1. NbFeSb (110)/K3Bi (0001) heterojunction: ML-r2SCAN+rVV10 with HSE06 band edges valence offset (film less substrate) 0.19 eV
2. Ir (001) in contact with Si-terminated caesium chloride-type RuSi (111): ML-r2SCAN+rVV10 (remark: this method failed a lab check) work of separation 4.55 J/m²
3. PtZn on AlN(000-1): ML-r2SCAN with HSE06 band edges (remark: this method failed a lab check) electron barrier 3.38 eV
4. Ga impurity in Pt at T = 650 K: ML-r2SCAN free energy of segregation to grain boundaries -0.10 eV
5. Y3BiO6 (space group Ia-3), absolute temperature 300 K: ML-r2SCAN isotopically pure lattice thermal conductivity 4.0 W/(m K)
6. LiSrGdS3 (space group C2/m), Y on Sr's site: ML-HSE06 (remark: further charges may be stable) transition level above valence band (+1/0) 2.58 eV
7. amorphous silicon boron strontium zirconium oxide (B/(Si+B+Sr+Zr) = 0.24, Sr/(Si+B+Sr+Zr) = 0.22, Zr/(Si+B+Sr+Zr) = 0.1): ML-r2SCAN with HSE06's shift (remark: a learned potential made the glass; this method failed a lab check) predicted Tauc gap 5.98 eV
8. MnTe2 (space group Pa-3): ML-r2SCAN, quasi-harmonic to first order mean linear thermal expansion at 300 K by r2SCAN 14.1 10⁻⁶/K
9. MoTe2 monolayer/Ag (100): ML-r2SCAN+rVV10 unrelaxed work of separation 0.79 J/m²
10. CaAuZn2Ge(1 1 0) surface (space group I4mm): an ML model of the study of adsorption in HSE06+D4 (starting from r2SCAN's structures) adsorption energy of H by HSE06+D4 -0.19 eV
11. SrNd2Ga2O7(1 0 1) surface (space group P4_2/mnm): ML-r2SCAN surface energy 1.32 J/m²
12. Ti2Mo2Ni (space group I4/mmm): ML-r2SCAN predicted band gap 0.00 eV
13. Ca3La14Si3Sn3Au2 (space group C2/c): ML-r2SCAN plasma frequency 1.26 eV
14. AlxGa1−xAs (x = 0.9375)/Al0.1875Ga0.8125As0.25P0.75 interface on a (001) GaAs0.875Sb0.125 substrate: ML-HSE06 + SOC (remark: this method failed a lab check) hole barrier from the first layer into the second -0.27 eV
15. RhGa contact to AlGaN2 (0001): ML-r2SCAN interface energy 1.84 J/m²
16. YLuO3 (space group P1): ML-r2SCAN static permittivity 14.0
17. P-1 Te3SeO8(001) on P213 RuSi(100): ML-r2SCAN+rVV10 with HSE06 band edges valence offset (film less substrate) -2.49 eV
18. Mg3MoN4(1 -1 1) surface (space group P-1): ML-r2SCAN ionization potential 4.64 eV
19. TbMo2Pt (space group P63/mmc), (10-11) surface: ML-r2SCAN work function 3.34 eV
20. stack of two AlGeTe3 monolayers: ML-r2SCAN+rVV10 (remark: this method failed a lab check) work of separation 0.249 J/m²
21. Te in Cu at 850 K: ML-r2SCAN free energy of segregation to grain boundaries -0.92 eV
22. body-centered cubic Nb, Al in dilute solid solution: ML-r2SCAN heat of solution from its element -0.75 eV
23. CaCu2In3 (space group Cmcm): ML-r2SCAN plasma frequency 3.66 eV
24. Rb4NiSn3H3F9 (space group P-4m2): ML-r2SCAN hole mass 1.41 m_e